Predictions of a model fitted to DFT (not calculations)

Task: estimate the ML-HSE06+SOC result for the junction between InxAl1−xN (x = 0.125) and Mg0.25Cd0.125Zn0.625O (substrate: GaN(10−10)) (remark: this method failed a lab check).
Answer: VBO (first layer relative to the second layer) -0.3 eV